# Output of a DFT surrogate for possibly hypothetical materials (not first-principles results)

PbInCrS4 [#71] by ML-r2SCAN → static dielectric constant 25
(NLi4)2Ge(NLi3)S3·2NH3 [P-1] by ML-r2SCAN+rVV10 → electron effective mass 0.5 electron masses
PdV3P4 [#6] by ML-r2SCAN → shear modulus 85 GPa
TiSc3O [#221], (100) face by ML-PBEsol → surface energy 1.3 J/m²
W2InNaO8 [#13] by ML-r2SCAN → bulk modulus 101 GPa
interface between RuAl and a-SiO2 by ML-r2SCAN (remark: a learned potential made the glass) → unrelaxed work of separation 1.0 J/m²
FeCo(110)/Rb2S(111) by ML-r2SCAN+rVV10 with HSE06 band edges (remark: this method failed a lab check) → electron barrier 2.1 eV
Cu4BiP3 [Fm-3m] by ML-r2SCAN+rVV10 → shear modulus 27 GPa